# Values estimated by a neural network

[ML-r2SCAN meta-GGA] LiZrPdIn (F-43m), temperature: 300: mean lattice thermal conductivity with one isotope of each element at 300 K by the Boltzmann equation in r2SCAN = 11 W/(m K)
[ML-r2SCAN meta-GGA] AgZn2GaS4 (I-42m): mean lattice thermal conductivity with one isotope of each element at 300 K by the Boltzmann equation in r2SCAN = 5 W/(m K)
[ML-r²SCAN+rVV10] Ba4S3Se (Cmmm), at 300 K: isotopically pure lattice thermal conductivity = 5 W/(m K)
[ML-r2SCAN meta-GGA] Sr2CoCu2GaO7 (Ima2), at a temperature of 300 K: isotopically pure lattice thermal conductivity = 2.6 W/(m K)